Rh3Ga2Al3Nb(001) surface (space group P4/mmm, No. 123) | ML-r²SCAN | specific surface energy: 1.20 J m⁻²
PdMoNiNb15 (space group Cmmm, No. 65) | ML-r²SCAN | plasma energy: 4.59 eV
La2UCa3P6 (space group C2/m, No. 12) | ML-r²SCAN | electron effective mass: 12.1 m_0
CoKP2O7 (space group C2, No. 5) | ML-HSE06 | estimated bandgap: 2.82 eV
Zn3Al3Mg4Ge6Te4P13 (space group P1, No. 1) | ML-r²SCAN | electronic contribution to the dielectric constant from r2SCAN: 8.9
Cu3Ni5(01-15) surface (space group R-3m, No. 166) | ML-r²SCAN | work function φ: 4.83 eV
BC2P (space group I-42d, No. 122) | ML-r²SCAN | Tr(κ_L)/3 of the isotopically pure material at 300 K (BTE, r2SCAN functional): 318 W m-1 K-1
GdScO3 (space group P6_3cm, No. 185), 300 K | ML-r²SCAN | isotopically pure lattice thermal conductivity: 7.6 W m-1 K-1
Zn3Pd4(02-21) surface (space group R-3, No. 148) | ML-r²SCAN | specific surface energy: 1.49 J m⁻²
ZnTi2ZrGe (space group P4/mmm, No. 123) | ML-r²SCAN | plasma energy: 2.62 eV
interface of In0.125Ga0.875As with Zn0.75Mg0.25Se, strained to GaSb (001) | ML-HSE06 with spin–orbit coupling (remark: this method failed a lab check) | valence band offset of the first layer with respect to the second layer: 1.04 eV
CaPO2 (space group P1, No. 1) | ML-r2SCAN+U | electron effective mass: 1.24 m_0
CdNb4 (space group P3_121, No. 152) | ML-r2SCAN+rVV10 | shear modulus G: 41.1 GPa
Nb3Te contact to AlN(0001) | ML-r2SCAN with HSE06 band edges (remark: this method failed a lab check) | Schottky barrier height for electrons: 2.27 eV
CuMgAs (space group Pnma, No. 62), H in an interstitial position | ML-r2SCAN with HSE06 band edges (remark: further charges may be stable) | (+1/0) defect level above the top of the valence band: 0.22 eV
Sn2AgSc(110) surface (space group P4/nmm, No. 129) | an ML model of the study of adsorption in HSE06+D4 (starting from r2SCAN's structures) | ΔE_ads of O (HSE06-D4): -1.50 eV
TaYO4 (space group I4_1/a, No. 88) | ML-r²SCAN | E_form: -3.56 eV/atom
In2Si2O7(010) (C2/m)/AgGaSe2(101) (I-42d) | ML-r2SCAN+rVV10 with HSE06 band edges | valence band offset of the film with respect to the substrate: -2.51 eV
NiVLiO4 (space group Pnma, No. 62) | ML-HSE06, on the structure from r2SCAN+U | clamped-ion dielectric permittivity ε(∞): 4.07
Bi2SnCeK3Te7 (space group P3m1, No. 156) | ML-r2SCAN+rVV10 | electron effective mass: 0.46 m_0
ZrNbMoN5 (space group Cmc21) | ML-r²SCAN | estimated bandgap: 1.09 eV
interface of β-Al0.75In0.5Ga0.75O3 with β-Al1.25Ga0.75O3, strained to β-Al0.75Ga1.25O3 (001) | an ML model of a dielectric-dependent hybrid with spin–orbit coupling (remark: this method failed a lab check) | conduction band offset of the second layer with respect to the first layer: 1.19 eV
BaPdTe (space group I41md), S on Te's site, in the growth that favours it most | ML-r2SCAN+rVV10 with HSE06 band edges (remark: further charges may be stable) | midgap formation energy: 0.77 eV
YV3O9 (space group Cc, No. 9) | ML-r²SCAN | E_form: -2.83 eV/atom